Estimated by a model fitted to DFT

We ran estimated HSE06 on the Se_O-Sr_Hf complex in HfZrO4 (Pc) (an ordered alloy) (remark: shallow levels aren't counted) and found that its energy of the +2/0 transition above the valence band top is 1.73 eV.
We ran surrogate HSE06 on substitutional P on the Si site and the Re_Si substitutional defect on neighbouring sites in alpha-quartz SiO2 (remark: shallow levels aren't counted) and found that its energy of the 0/-1 transition above the valence band top is 6.3 eV.
When a complex of Be in place of one Ga atom and an O atom at an interstitial site in beta-Ga2O3 (C2/m) is calculated with ML-estimated HSE06 (remark: shallow levels aren't counted), the ε(+2/+1) referenced to the valence band edge is 0.53 eV.
We ran ML-predicted HSE06 on the Hf monovacancy in the first coordination shell of the Sn_Hf substitutional defect in polar orthorhombic HfO2 (Pca21) (remark: shallow levels aren't counted) and found that its E(-2/-4) − E_VBM is 2 eV.